# Surrogate-model predictions for real and hypothetical materials (not first-principles results)

Calculations on an Imm2 SrSi6N8 (100)/P42/mnm ZnP2O6 (100) junction with ML-r²SCAN+rVV10 with HSE06 band edges yield an Ev(film) - Ev(substrate) of 1.72 eV.
With an ML model of a dielectric-dependent hybrid+SOC, we obtain for NaSbO3/Ba0.5Pb0.5SnO3 on CaSnO3(001) (remark: this method failed a lab check) an Ec(second layer) - Ec(first layer) of 0.80 eV.
Calculations on a neutral magnesium vacancy defect in tetragonal MgBeSn2Sb4 (space group I-4, #82) (Mg-rich) with ML-r²SCAN yield a defect formation energy of 2.28 eV.
Calculations on the (001) surface of BIr4 (space group I4/m) with ML-r²SCAN yield a work function of 5.35 eV.
With ML-r²SCAN+U, we obtain for double perovskite La2MgRuO6 an electron band mass of 5.6 m_0.
With ML-r²SCAN, we obtain for Cu2Ni2SnGe (space group P-6m2) a shear modulus μ of 43.5 GPa.
Calculations on Sc4SnO7 (space group Pmn21) with ML-GW (G0W0@HSE06) yield an estimated VBM–CBM gap of 4.14 eV.
Calculations on monoclinic BaIrS3 (space group Cm, #8) with ML-r²SCAN yield an estimated VBM–CBM gap of 0.00 eV.
Calculations on amorphous Sr–Zn–O (29.5 at.% Sr, 20.5 at.% Zn and 50 at.% O) with ML-r²SCAN (remark: a learned potential made the glass) yield a total dielectric constant (electronic + ionic) of 13.2.
With ML-r²SCAN, we obtain for a (012) slab of orthorhombic RbMgPO4 (space group Pnma, #62) a surface energy σ of 0.65 J/m2.
Calculations on the In0.5625Al0.1875Ga0.25As/GaAsSb (62.5% Sb) heterojunction, pseudomorphic on Al0.6875Ga0.3125As(001) with ML-HSE06+SOC (remark: this method failed a lab check) yield an Ec(second layer) - Ec(first layer) of 0.44 eV.
With ML-r²SCAN+U, we obtain for trigonal SrNpF6 (space group P312, #149) a hole effective mass mp* of 48 m_0.
Calculations on hexagonal Hf4TiGa7Ir10W (space group P6mm, #183) with ML-r²SCAN yield a shear modulus μ of 101 GPa.
With ML-r²SCAN, we obtain for the interface between Ti2Cu3 and 3C-SiC (110) an interface energy of 1.14 J/m2.
With ML-r²SCAN+rVV10, we obtain for cubic Rb3Tm2Ag4Br13 (space group Pn-3, #201) an electron band mass of 0.36 m_0.
With ML-r²SCAN+rVV10, we obtain for orthorhombic Zr5Sc2Ti5N10 (space group Cmmm, #65) a shear modulus μ of 151 GPa.
Calculations on a substitutional carbon impurity at the nitrogen site in rhombohedral Al3O3N (space group R-3m, #166) (at the allowed chemical potentials that minimize its formation energy) with ML-r²SCAN with HSE06 band edges (remark: further charges may be stable) yield a formation energy with the Fermi level at midgap of 2.38 eV.
With ML-r²SCAN+rVV10 with HSE06 band edges, we obtain for the Pm-3m ZrIr3 (110)/Pmn21 Cu2HgSiS4 (010) interface (remark: this method failed a lab check) a barrier height ΦBn of 0.70 eV.
With ML-r²SCAN+U and HSE06, we obtain for rhombohedral CaMoF6 (space group R-3, #148) a static relative permittivity of 5.33.
With ML-r²SCAN, we obtain for La5Si3Sn2Ge5N5 (space group P21/m) an estimated VBM–CBM gap of 0.00 eV.
With ML-r²SCAN, we obtain for tetragonal La3GaAg6Hg2 (space group I-42m, #121) an estimated VBM–CBM gap of 0.00 eV.
Calculations on amorphous B–Al–O–N (41 at.% B, 3.6 at.% Al, 32.7 at.% O and 22.7 at.% N) with ML-r²SCAN+rVV10 (remark: a learned potential made the glass) yield a formation energy per atom of -1.84 eV per atom.
Calculations on amorphous Te–Al–O–N (29.2 at.% Te, 10.8 at.% Al, 30.6 at.% O and 29.4 at.% N) with ML-r²SCAN with HSE06's shift (remark: a learned potential made the glass; this method failed a lab check) yield an estimated Tauc band gap of 2.66 eV.
With ML-HSE06, we obtain for amorphous GaGeSiTeSe (atomic ratio Ga:Ge:Si:Te:Se = 4:29:6:55:6) (remark: a learned potential made the glass) an estimated electronic gap not counting tail states of 1.37 eV.